VTi₄Mg₆LiO₁₅ in P-1, triclinic by ML-r2SCAN+U -> predicted lowest direct bandgap 0.86 eV
Na₂PTe₂S in C2/m, monoclinic by ML-HSE -> predicted lowest direct bandgap 1.82 eV
Al₂LiCs₅F₁₂ in R-3m, rhombohedral by ML-r2SCAN+U -> predicted lowest direct bandgap 7.60 eV
VNb₂O₄ in P1, triclinic by ML-HSE -> predicted lowest direct bandgap 1.03 eV
Sn₂MgCaP₄ in Immm, orthorhombic by ML-r²SCAN -> predicted lowest direct bandgap 0.78 eV
NbTmNa₂O₆ in R3, rhombohedral by ML-r²SCAN (remark: 4f levels left out) -> predicted lowest direct bandgap 2.87 eV
URbO₃ in Pnma, orthorhombic by ML-HSE -> predicted lowest direct bandgap 3.60 eV
Au₃Sn₁₂Ga₈Zn₂Rb₁₅ in Pmmn, orthorhombic by ML-r2SCAN+rVV10 -> predicted lowest direct bandgap 0.72 eV